{"formula": "Pb2O3(100) [P21/c] on top of MgCl2(0001) [P-3m1]", "xc": "ML-r2SCAN+rVV10", "remark": "this method failed a lab check", "separation work [J/m2]": 0.2}
{"formula": "Lu2Al3C3N", "sg": "P63/mmc", "xc": "ML-r2SCAN", "static dielectric constant κ": 39}
{"formula": "monoclinic Li3BiHfO5", "sg": "Cm", "xc": "ML-r2SCAN", "estimated bandgap [eV]": 2.9}
{"formula": "Ga2Al2Ge4TeSe3", "sg": "R3m", "xc": "ML-r2SCAN+rVV10", "bulk modulus B0 [GPa]": 37}
{"formula": "La2Te3", "sg": "C2/m", "case": "Te on La's site", "xc": "ML-r2SCAN+rVV10 with HSE06 band edges", "remark": "further charges may be stable", "(+1/0) donor level above the valence band [eV]": 0.6}
{"formula": "monoclinic Si2MoO7", "sg": "P21/m", "xc": "ML-r2SCAN+rVV10", "formation energy per atom [eV atom⁻¹]": -2.6}
{"formula": "YIn3/AlGaSb2(001)", "xc": "ML-r2SCAN with HSE06 band edges", "remark": "this method failed a lab check", "Ec − EF at the interface [eV]": 0.2}
{"formula": "monoclinic Mg8Ge3Bi2P6Se8", "sg": "Cm", "xc": "ML-r2SCAN+rVV10", "me* [m_e]": 0.3}